Estimated by a model fitted to DFT

Crystal  Theory  Remark  Work of separation W_sep [J/m^2]
Cr₃C(011) (Pnma) grown on LiBr(100) (Fm-3m)  surrogate r2SCAN+rVV10  this method failed a lab check: work of separation  0.61
V(110) on Y-ended YB2(0001) (aluminium diboride structure)  surrogate r2SCAN+rVV10  this method has passed no lab check, and failed one on pairs that react  3
DyH₂(111) (Fm-3m) grown on SrCl₂(111) (Fm-3m)  surrogate r2SCAN+rVV10  this method failed a lab check: work of separation  0.31
NiAl(110) on BN(110) (zinc blende structure)  surrogate r2SCAN+rVV10  this method failed its lab check  1.4
Ti₂AlC(0001) (P6₃/mmc) grown on BaAg₅(11-21) (P6/mmm)  surrogate r2SCAN+rVV10  -  2.68
Ti₃AlC₂(0001) (P6₃/mmc) grown on Rh(100) (Fm-3m)  surrogate r2SCAN+rVV10  -  6.21
F-43m VFeSb(110) on Pnma LaGaO3(100)  surrogate r2SCAN+rVV10  -  2.18
HfB₂(11-20) (P6/mmm) grown on Ca(100) (Fm-3m)  surrogate r2SCAN+rVV10  -  2.35
ScAs(100) (Fm-3m) grown on AlGaAs₂(001) (P-4m2) [zincblende (100)]  surrogate r2SCAN+rVV10  this method failed a lab check: work of separation  1.35
Ir(001)/AlF₃(01−12) interface  surrogate r2SCAN+rVV10  this method failed a lab check: a work of adhesion's change between two substrates  0.44
Pn-3m Cu2O(111) on P-3m1 Hf2N2S(0001)  surrogate r2SCAN+rVV10  -  1.68
SrBiO₃(10-1) (P2₁/c) grown on AgInSe₂(110) (I-42d)  surrogate r2SCAN+rVV10  -  1
VNi₃(001) (I4/mmm) grown on Nb₅Si₃(110) (I4/mcm)  surrogate r2SCAN+rVV10  -  4.82
Pb(111) on HfC(001) (rock salt structure)  surrogate r2SCAN+rVV10  this method has passed no lab check, and failed one on pairs that react  1.42
KAuO₂(010) (Pmmm) grown on InGaAs₂(100) (P-4m2) [zincblende (110)]  surrogate r2SCAN+rVV10  -  0.28
Pm-3m TmTl(110) on Fm-3m SrSe(100)  surrogate r2SCAN+rVV10  this method failed a lab check: work of separation  0.78
Ti₂GaN(0001) (P6₃/mmc) grown on MgPd(110) (Pm-3m)  surrogate r2SCAN+rVV10  -  3.72
ScGe(010) (Cmcm) grown on Fe(100) (Im-3m)  surrogate r2SCAN+rVV10  -  3.06
Cmcm ZrGe2(001) on Cmce FeSi2(110)  surrogate r2SCAN+rVV10  this method failed a lab check: work of separation  2.26
Nb(110) on Mo2C(101) (ζ-Fe2N structure)  surrogate r2SCAN+rVV10  this method has passed no lab check, and failed one on pairs that react  4.65
Pd₇Se₄(100) (P2₁2₁2) grown on ScB₂(11-20) (P6/mmm)  surrogate r2SCAN+rVV10  -  3.74
NbIr₃(110) (Pm-3m) grown on AgAuF₄(110) (I4/mcm)  surrogate r2SCAN+rVV10  this method failed a lab check: work of separation  3.18
Ca₃WO₆(001) (P2₁/c) grown on PbTiO₃(100) (P4mm)  surrogate r2SCAN+rVV10  -  2.94
Ti₂O(01-11) (P-3m1) grown on Cu₂HgSiTe₄(110) (I-42m)  surrogate r2SCAN+rVV10  this method failed a lab check: work of separation  1.94
AgInSe₂(101) (I-42d) grown on MgCl₂(0001) (P-3m1)  surrogate r2SCAN+rVV10  -  0.15
GdVO₄(110) (I4₁/amd) grown on MgSiN₂(100) (Pna2₁)  surrogate r2SCAN+rVV10  -  1.46
Ca₂ZnN₂(001) (I4/mmm) grown on ZnV₂O₆(10-1) (C2/m)  surrogate r2SCAN+rVV10  -  0.93
Im-3m Cs(110) on Fm-3m HoTe(100)  surrogate r2SCAN+rVV10  -  0.44
In(001) (I4/mmm) grown on Nb₃Sn(100) (Pm-3n)  surrogate r2SCAN+rVV10  -  2.57
YPt₂(110) (Fd-3m) grown on Zn₂V₂O₇(021) (C2/m)  surrogate r2SCAN+rVV10  this method failed a lab check: work of separation  2.11
GeSe(100) (Pnma) grown on BaAgSb(10-12) (P6₃/mmc)  surrogate r2SCAN+rVV10  -  0.73
Tl(10-10) (P6₃/mmc) grown on Ac(100) (Fm-3m)  surrogate r2SCAN+rVV10  -  1.48